Estimated by a model fitted to DFT

film of cubic LiTl (100) on hexagonal Nb<sub>3</sub>S<sub>4</sub> (11-20)
functional: ML-r²SCAN+rVV10
ideal work of separation: 1.35 J m-2

film of cubic NdCd (110) on cubic Au (111)
functional: ML-r²SCAN+rVV10
ideal work of separation: 2.77 J m-2